Rough figures, taken from calculations and perturbed at random.

In approximate r²SCAN (Ansatz, on a learned potential's structure, coarse mesh), the segregation energy per defect associated with the O-decorated (10-14) grain boundary of Ru (interstitial site no. 1) is -2.07 eV.
Within approximate r²SCAN, the segregation energy per defect for a Σ3(112) grain boundary in W with F in hole 1 and Si in hole 3 and P for its tight atom, in a 3-fold cell comes to about -0.48 eV.
Result for a Mo Σ3(112) grain boundary with C at interstitial site 2 and a vacancy at the tight site (2-fold supercell), approximate r²SCAN (Ansatz, on a learned potential's structure, mesh ang: 32) level, segregation energy per defect: -1.2 eV.
If approximate r²SCAN (Ansatz, on a learned potential's structure, mesh ang: 32) is used for the O-doped Mo Σ5(310) GB (loose-site substitution, 2× cell), the resulting segregation energy per defect is -1.17 eV.
In approximate HSE06 (Ansatz, on a learned potential's structure, mesh ang: 24), the segregation energy per defect associated with the Ir Σ5(210) grain boundary with Si at interstitial site 1 is about -1.54 eV.
At the approximate r²SCAN level, the segregation energy per defect for the S-decorated (10-12) grain boundary of Ru (interstitial site no. 1) is -1.20 eV.
System: a Σ11(332) GB in Rh (configuration 2) containing interstitial C (site 1) and H (site 2), with S and C substituting for Rh at the open and compressed sites, respectively; functional: approximate HSE06 (Ansatz, on a learned potential's structure, coarse mesh); segregation energy per defect: about -0.4 eV.
Going by approximate r²SCAN, the segregation energy per defect for a Σ13(510) grain boundary in Mo with C in hole 1 and C for its roomy atom should be -0.8 eV.
We consider the C-decorated (10-11) grain boundary of Ru (interstitial site no. 1), for which the approximate r²SCAN segregation energy per defect is about -0.91 eV.
Our approximate r²SCAN estimate of the segregation energy per defect for the W Σ9(114) grain boundary with O at interstitial site 1 (2× supercell) is about -2.5 eV.
[approximate r²SCAN] The segregation energy per defect for the Σ19(331) GB of Co decorated with O in interstice 1 is about -1.31 eV.
